{"compound": "Cu(001) on TiO2(001) (anatase structure)", "method": "ML-r²SCAN+rVV10 with HSE06 band edges", "Φ_Bn [eV]": 0.2}
{"compound": "Li(110) on Si2N2O(110) (sinoite structure)", "method": "ML-r²SCAN+rVV10 with HSE06 band edges", "Φ_Bn [eV]": 2.9}